## Sr₂PbO₄ (space group #139), O self-interstitial
ML-HSE results
remark: further charges may be stable
(+1/0) defect level above the top of the valence band: 0.89 eV

## RhTaO₄ (space group #60), O self-interstitial
ML-r2SCAN with HSE06 band edges results
remark: further charges may be stable
(+1/0) defect level above the top of the valence band: 0.70 eV

## GaTaO4 (space group P2/c), F on O's site
ML-r2SCAN with HSE06 band edges results
remark: further charges may be stable
(+1/0) defect level above the top of the valence band: 4.52 eV

## ZnAl₂O₄ (space group #227), Al self-interstitial
ML-r2SCAN with HSE06 band edges results
remark: further charges may be stable
(+1/0) defect level above the top of the valence band: 6.05 eV

## GeSi₂O₆ (space group #15), Ge-site Sb
ML-r2SCAN with HSE06 band edges results
remark: further charges may be stable
(+1/0) defect level above the top of the valence band: 3.41 eV

## K₆Na₃GaSb₄ (space group #194), Ga-site Si
ML-r2SCAN+rVV10 with HSE06 band edges results
remark: further charges may be stable
(+1/0) defect level above the top of the valence band: 1.01 eV

## Ga7AlAs8 (space group F-43m), Fe on Ga's site
ML-r2SCAN with HSE06 band edges results
remark: further charges may be stable
(+1/0) defect level above the top of the valence band: 0.01 eV

## Cs3ZnH5 (space group I4/mcm), interstitial Li
ML-r2SCAN with HSE06 band edges results
remark: further charges may be stable
(+1/0) defect level above the top of the valence band: 3.33 eV

## P9H5N3 (space group P21/c), C on N's site
ML-r2SCAN+rVV10 with HSE06 band edges results
remark: further charges may be stable
(+1/0) defect level above the top of the valence band: 0.22 eV

## PbTi₂O₆ (space group #12), H in an interstitial position
ML-HSE results
remark: further charges may be stable
(+1/0) defect level above the top of the valence band: 2.20 eV

## Ba₂BeN₂ (space group #139), Ba-site La
ML-r2SCAN with HSE06 band edges results
remark: further charges may be stable
(+1/0) defect level above the top of the valence band: 1.61 eV

## Al₂TiO₅ (space group #63), Ti-site Nb
ML-r2SCAN with HSE06 band edges results
remark: further charges may be stable
(+1/0) defect level above the top of the valence band: 3.89 eV